Estimated by a model fitted to DFT

ML-r2SCAN+rVV10 run on hexagonal MoP(0001) on hexagonal LaGa2(0001) finished: separation work = 3.92 J m⁻²
ML-r2SCAN+rVV10 run on Fm-3m Ag(100) on R-3m Bi2Te2Se(0001) (remark: this method failed a lab check: work of separation) finished: separation work = 0.8 J m⁻²
ML-r2SCAN+rVV10 run on D019 Ti3Al(20-21) on cubic Fe3O4(111) finished: separation work = 3.5 J m⁻²
ML-r2SCAN+rVV10 run on film of Al(001) on NbO(110) (remark: this method has passed no lab check, and failed one on pairs that react) finished: ideal work of separation (W_sep) = 2.81 J m⁻²
ML-r2SCAN+rVV10 run on film of Au(001) on V2C(111) (remark: this method has passed no lab check, and failed one on pairs that react) finished: ideal work of separation (W_sep) = 3.2 J m⁻²
ML-r2SCAN+rVV10 run on face-centered cubic Pd(111) on body-centered cubic Nb(100) finished: separation work = 4.81 J m⁻²
ML-r2SCAN+rVV10 run on tetragonal ZnCN2(110) on monoclinic In2Ge2O7(010) finished: separation work = 1 J m⁻²
ML-r2SCAN+rVV10 run on I4/mcm Cr5B3(112) on P-3m1 SnS2(0001) (remark: this method failed a lab check: work of separation) finished: separation work = 3.64 J m⁻²
ML-r2SCAN+rVV10 run on face-centered cubic Pb(100) on tetragonal TiAl(101) finished: separation work = 1.75 J m⁻²
ML-r2SCAN+rVV10 run on fcc Cu(100) on trigonal Cs2PtC2(11-20) (remark: this method failed a lab check: work of separation) finished: separation work = 1.15 J m⁻²
ML-r2SCAN+rVV10 run on orthorhombic Ru5Si3(100) on tetragonal TiAl3(001) finished: separation work = 4.55 J m⁻²
ML-r2SCAN+rVV10 run on hexagonal Ho(10-10) on orthorhombic NiSi(011) finished: separation work = 3.92 J m⁻²
ML-r2SCAN+rVV10 run on B2 LiTl(110) on cubic SrTiO3(110) (remark: this method failed a lab check: work of separation) finished: separation work = 1.04 J m⁻²
ML-r2SCAN+rVV10 run on Fm-3m Cu(111) on P63/mmc V2GaC(10-10) finished: separation work = 1.94 J m⁻²
ML-r2SCAN+rVV10 run on tetragonal CdSnP2(110) on orthorhombic RbO(001) finished: separation work = 0.39 J m⁻²
ML-r2SCAN+rVV10 run on face-centered cubic Rh(110) on B2 HoHg(111) finished: separation work = 4.29 J m⁻²
ML-r2SCAN+rVV10 run on tetragonal MoSi2(110) on rhombohedral MoS2(0001) (remark: this method failed a lab check: work of separation) finished: separation work = 0.72 J m⁻²
ML-r2SCAN+rVV10 run on cubic AlP(100) on scheelite-type CaZnF4(001) finished: separation work = 1.78 J m⁻²
ML-r2SCAN+rVV10 run on cubic SrHg(110) on B3 AlSb(110) (remark: this method failed a lab check: work of separation) finished: separation work = 1.25 J m⁻²
ML-r2SCAN+rVV10 run on TaN(10-10) [P-62m] on tetragonal LaOCl(001) (remark: this method failed a lab check: work of separation) finished: separation work = 0.76 J m⁻²
ML-r2SCAN+rVV10 run on orthorhombic Hf3AlN(001) on face-centered cubic Rh(111) finished: separation work = 5.08 J m⁻²
ML-r2SCAN+rVV10 run on body-centered cubic Na(110) on trigonal SrZn2P2(0001) (remark: this method failed a lab check: work of separation) finished: separation work = 0.72 J m⁻²
ML-r2SCAN+rVV10 run on hexagonal Zn(0001) on trigonal Ag2F(10-10) finished: separation work = 1.45 J m⁻²
ML-r2SCAN+rVV10 run on hexagonal Sc5Ge3(0001) on tetragonal NbAs(103) finished: separation work = 2.26 J m⁻²
ML-r2SCAN+rVV10 run on cubic CeO2(111) on hexagonal K3Bi(0001) finished: separation work = 0.66 J m⁻²
ML-r2SCAN+rVV10 run on β-Co(111) on face-centered cubic Pb(100) finished: separation work = 2.13 J m⁻²
ML-r2SCAN+rVV10 run on TiAl3-type NbGa3(101) on cubic HoTl(111) finished: separation work = 2.66 J m⁻²
ML-r2SCAN+rVV10 run on cubic LaPb3(100) on B2 PrHg(110) finished: separation work = 1.46 J m⁻²
ML-r2SCAN+rVV10 run on F-43m ThNiSn(110) on Fm-3m K2Se(110) finished: separation work = 0.9 J m⁻²
ML-r2SCAN+rVV10 run on rutile-type RuO2(100) on cubic HfRu(100) finished: separation work = 5.29 J m⁻²
ML-r2SCAN+rVV10 run on body-centered cubic Na(110) on tetragonal Hf2Ge(101) finished: separation work = 1.01 J m⁻²
ML-r2SCAN+rVV10 run on cubic CoSi2(111) on tetragonal MnPd(110) finished: separation work = 3.21 J m⁻²